ML-r2SCAN+rVV10 predicts that amorphous Hf87Ba13 oxide (remark: a learned potential made the glass) has a formation energy of -3.7 eV/atom.
ML-r2SCAN+rVV10 gives a-Si17B50S33 (mass density 2.309 g cm⁻³) (remark: a learned potential made the glass) a formation energy of 0.0 eV/atom.